Surrogate-model predictions

## zinc-blende ZnTe, interstitial B atom in charge state +3
ML-predicted r2SCAN results
rate-limiting migration barrier: 0.95 eV

## 4H-SiC, Au on Si's site next to Se on Si's site
estimated HSE06 results
binding energy of the -1 complex: 1.94 eV

## GeO2 (P42/mnm), interstitial Fe atoms with charge +3, rutile
estimated r2SCAN results
migration enthalpy: 0.74 eV

## silicon, Cr_i interstitial beside an antimony atom occupying a silicon site
ML-predicted HSE06 results
remark: shallow levels aren't counted
+2/+1 ionization level above the VBM: 0.7 eV

## wurtzite GaN, sodium substituting for gallium next to a Sb_Ga substitution
ML-HSE06 results
remark: shallow levels aren't counted
+1/0 level, VBM-referenced: 0.47 eV

## β-Ga2O3, C substituting for Ga next to S at a site normally held by O
surrogate HSE06 results
energy gain upon C_Ga(+1) + S_O(0) → C_Ga–S_O(+1): 1.08 eV

## β-Si3N4, Lu at a Si site paired with interstitial Fe
estimated HSE06 results
binding energy (Fermi level at mid-gap): 1.03 eV

## monoclinic HfO2, Al_Hf-Be_Hf complex
surrogate HSE06 results
neutral-state association energy: 1.5 eV

## GaP (F-43m), N_i(+2), zinc-blende
ML-r2SCAN results
kinetic barrier to long-range diffusion: 1.53 eV

## CdTe (F-43m), W_Cd bound to a nearest-neighbour Cd vacancy [0], zinc-blende
ML-estimated r2SCAN results
migration energy: 1.76 eV

## bulk 2H-MoS2, F on S's site next to Se on S's site
surrogate HSE06 results
remark: shallow levels aren't counted
transition level below conduction band (+1/0): 0.9 eV

## bixbyite In2O3, Ga_In-Ni_In pair
ML-HSE06 results
binding energy (positive if they attract) (Ga_In(0) + Ni_In(-1) → Ga_In–Ni_In(-1)): 0 eV

## zinc-blende GaAs, Zr substituting for Ga beside a Cu_Ga substitution
surrogate HSE06 results
binding energy (attraction positive) for Cu_Ga(-1) + Zr_Ga(+1) → Cu_Ga–Zr_Ga(0): 0.38 eV

## α-Al2O3, As atom at an interstitial site in the +3 charge state
ML-r2SCAN results
migration barrier: 2.94 eV

## cubic Y2O3 (Ia-3), Na_Y-Sn_Y pair
ML-estimated HSE06 results
remark: shallow levels aren't counted
(-1/-3) level measured from the valence band maximum: 4.45 eV

## α-quartz SiO2, Ag atom occupying a Si site next to Cd replacing a Si atom
ML-estimated HSE06 results
remark: shallow levels aren't counted
transition level above valence band (-3/-4): 4.19 eV

## rutile SnO2 (P42/mnm), Mg at a site normally held by Sn directly beside an extra K atom between lattice sites
surrogate HSE06 results
binding energy with the Fermi level at the valence band's top: 0.32 eV

## HfZrO4 (Pc), Sr in place of one Zr atom paired with an extra, interstitial O atom, an ordered alloy
ML-HSE06 results
remark: shallow levels aren't counted
position of the +2/0 level above the VBM: 0.88 eV

## rhombohedral LaAlO3, diffusing Sn interstitials, q = +4
ML-predicted HSE06 results
kinetic barrier to long-range diffusion: 1.96 eV

## fluorite CaF2, Mo_Ca-S_F complex
ML-estimated HSE06 results
binding energy of the +2 complex: 1.28 eV

## BN, K interstitial carrying total charge +1, hexagonal
ML-estimated HSE06 results
migration enthalpy: 0.31 eV

## 2H-AlN, substitutional Ti on the Al sublattice beside a Nb_Al substitution
estimated HSE06 results
remark: shallow levels aren't counted
CBM-referenced depth of ε(-1/-2): 0.03 eV

## monoclinic ZrO2 (P21/c), Ge at a site normally held by Zr paired with the Ag-on-Zr substitution at nearest-neighbour distance
ML-estimated HSE06 results
remark: shallow levels aren't counted
-2/-3 level relative to the VBM: 2.02 eV

## InGaZnO4 (P2/m), nearest-neighbor pair of substitutional As on the Zn sublattice and Al in place of one Ga atom, an ordered alloy
ML-predicted HSE06 results
binding energy (positive if they attract) (Fermi level at the conduction band's bottom): 0.03 eV

## wurtzite ZnO, complex of a Cr atom at an interstitial site and an extra, interstitial Zn atom
surrogate HSE06 results
binding energy (positive if they attract) (between neutral defects): 0.83 eV

## germanium, Ga on Ge's site next to Pt on Ge's site
estimated HSE06 results
binding energy (positive if they attract) (Fermi level at the valence band's top): 0.51 eV

## CoSi2, Ti_Si with a neighbouring V_Si, fluorite-type
ML-predicted r2SCAN results
kinetic barrier to long-range diffusion: 1.95 eV

## InP (F-43m), vacancy-mediated Nb_In (V_In partner) [-2], zinc-blende
surrogate r2SCAN results
rate-limiting migration barrier: 1.72 eV